Surrogate-model predictions for real and hypothetical materials (not first-principles results)

- La5In3AsRh3(110) slab (I4/mcm): ML-r²SCAN+rVV10 work function 3.1 eV
- fluorite calcium fluoride (111) on top of rhombohedral Bi2Te2Se(0001): ML-r²SCAN+rVV10 with HSE06 band edges valence offset (film less substrate) -4.3 eV
- BaSb2O4 (C2/m): ML-r²SCAN+rVV10 hole mass 1.9 m_e
- LaAs3Ge3Te3S9 (Cc): ML-r2SCAN mean lattice thermal conductivity with one isotope of each element at 300 K by the Boltzmann equation in r2SCAN 0.5 W/(m K)
- amorphous GaBOxNy (Ga:B = 58:42, O:N = 89:11): ML-r2SCAN (remark: a learned potential made the glass) static dielectric constant 8
- hafnium carbide (110) with a rhodium(111) overlayer: ML-r²SCAN+rVV10 (remark: this method failed a lab check) work of separation 5.1 J/m²
- In4Al3CrO12 (Im-3m): ML-r²SCAN, quasi-harmonic to first order mean linear thermal expansion at 300 K by r2SCAN 8 10⁻⁶/K
- Ta8Sr20O39 (Pmma): ML-r2SCAN predicted band gap 0.0 eV
- Ag16In9Sc3Mg4 (Fm-3m): ML-r2SCAN plasma frequency 4.3 eV
- C20H14ClNO4 (R3m): ML-HSE06 predicted band gap 3.6 eV
- Li12Ac2Ga4Sb7P3 (P-1): ML-HSE06 predicted band gap 1.0 eV
- Sn2AgSr(101) slab (Cmcm): ML-r2SCAN surface energy 0.6 J/m2
- WNi2V3RbO13 (C2/m), migration of the O vacancy, ion charge: -2, path: the easiest: ML-r²SCAN on a learned potential's paths migration barrier 0.9 eV
- Nb4SrO6 (P4/mmm), neutral Sr vacancy defect (v_Sr), in the strontium-rich limit: ML-r2SCAN formation energy 3.0 eV
- ZnRaBaTeO6 (Cc): ML-G0W0 with spin-orbit coupling predicted band gap 3.4 eV
- lithium tantalate (11−20) with a lead(001) overlayer: ML-r²SCAN+rVV10 (remark: this method failed a lab check) work of separation 0.4 J/m²